Estimated by a model fitted to DFT

compound  functional  remark  work of separation [J/m²]
ZrRh3(111)/MnPt(101) interface  ML-r2SCAN+rVV10  -  4.4
P63/mmc Ho(10-10) on Pm-3m CsCl(100)  ML-r2SCAN+rVV10  this method failed a lab check: work of separation  0.5
SiSe2(010)/Sb2Se3(100) interface  ML-r2SCAN+rVV10  -  0.2
Pt2Si3(0001)/Ti(0001) interface  ML-r2SCAN+rVV10  -  4.4